The ML-estimated energy gap of Li5Mg2NbZnO8 is usually quoted as 3.75 eV.